{"compound": "Ba2HfSe4", "space_group": "I4/mmm", "system": "neutral Se vacancy, Se-rich", "method": "ML-r²SCAN+rVV10", "formation energy [eV]": 2.58}
{"compound": "Nd3CuSiS7", "space_group": "P6_3", "method": "ML-r²SCAN+rVV10", "shear modulus [GPa]": 39.4}